Surrogate-model predictions

estimated r2SCAN+rVV10 predicts that a Ti2N (111) (P4_2/mnm)/PtTe (0001) (R-3m) stack has a work of separation of 2.23 J/m². estimated r2SCAN+rVV10 gives a LaCuOS (102) (P4/nmm)/Si (100) (Fd-3m) stack a work of separation of 1.72 J/m². estimated r2SCAN+rVV10 predicts that P4/nmm AcOCl(001) on Ibam Ba2ZnAs2(010) has a work of separation of 0.22 J/m². estimated r2SCAN+rVV10 predicts that a TiB (210) (Pnma)/NbP (101) (I4_1md) stack has a work of separation of 3.57 J/m².